Estimated by a model fitted to DFT

* MgAu(111)/Os(0001) interface: ML-predicted r²SCAN+rVV10 ideal work of separation 3.01 J/m²
* SrGa4(112)/Pt6Si5(001) interface: ML-predicted r²SCAN+rVV10 ideal work of separation 2.33 J/m²
* CrSb(0001)/RbLaO2(0001) interface: ML-predicted r²SCAN+rVV10 (remark: this method failed a lab check: work of separation) ideal work of separation 0.42 J/m²
* TiAl3(101)/Sm2O2S(01-11) interface: ML-predicted r²SCAN+rVV10 (remark: this method failed a lab check: work of separation) ideal work of separation 1.49 J/m²
* CuAu3(110)/NbB2(0001) interface: ML-predicted r²SCAN+rVV10 ideal work of separation 3.85 J/m²
* Mo(110)/SrF2(110) (fluorite type) stack: ML-predicted r²SCAN+rVV10 (remark: this method failed a lab check: a work of adhesion's change between two substrates) ideal work of separation 0.47 J/m²
* Fm-3m Pb(111) on P-3m1 SrMg2Sb2(10-11): ML-predicted r²SCAN+rVV10 (remark: this method failed a lab check: work of separation) ideal work of separation 0.61 J/m²
* P-31m Ta2N(0001) on Fd-3m YIr2(111): ML-predicted r²SCAN+rVV10 ideal work of separation 4.69 J/m²